Estimates, from a fitted model

For each compound: ML-estimated band gap [eV]; ML-estimated heat of formation [eV/atom]; ML-estimated elastic modulus [GPa]; ML-estimated linear thermal expansion coefficient [10⁻⁶ K⁻¹]; ML-estimated thermal conductivity [W/m·K]
Sr₃Ga₂P₄ | 1.61 -1.00 79 12 2.23
Tl₂TeBr₅.₈₈Cl₀.₁₂ | 2.07 -0.65 20.8 34 0.387
Y₀.₇Sc₀.₃BiAs₂O₈ | 3.78 -2.01 118 7.0 1.97
Rb₆Sr₃Mn₂O₈ | 2.55 -2.06 52 20 1.18
Ca₂Sb₂Te₇ | 0.58 -0.66 41.5 17 1.25
In₀.₀₈Ga₀.₉₂Se | 1.99 -0.81 47.2 10 7.4
NaCuGeO4 (Imma) | 2.07 -1.58 94 13 4.26
BiLaO₉W₂ | 3.38 -2.40 107 8 1.29
Al2Si3Hg3O12 | 4.02 -2.43 184 6.6 2.84
AgBaNaSe₃ | 1.27 -1.15 38.8 22 0.56
K2La2P2S9 | 3.54 -1.46 35.7 20 1.19
ZnBi₂Te₄ | 0.37 -0.29 44.9 16 0.90
Na2Si3(BiS5)2 | 1.91 -0.76 40.1 16 0.89
CaO2 | 5.22 -2.26 138 17 5.5
MgAg2SnS4 | 2.17 -0.65 43.2 5.0 0.90
La₂MnGe₂S₆O (P4̄2₁m) | 2.62 -1.61 68 9 1.39
CuHCI₀.₉₂Cl₀.₀₈N | 2.95 0.01 24.7 21 1.24
Bi₃Se₂Br₀.₁N₀.₉O₁₁ | 3.56 -1.00 52 19 0.94
In₃AgSe₂N₂ | 0.79 -0.25 72 6.2 3.23
K₃ScSb₂O₈ | 4.07 -2.27 101 16 2.59
Lu2CdTe4 | 1.14 -1.20 44.9 9 1.32
KGe2 | 1.02 -0.20 38.5 27 7.3
Cd₃Te₂Cl₂ | 2.57 -0.82 31.8 21 0.64
Na₀.₀₅Li₀.₉₅Br | 7.31 -1.82 38.1 49 1.30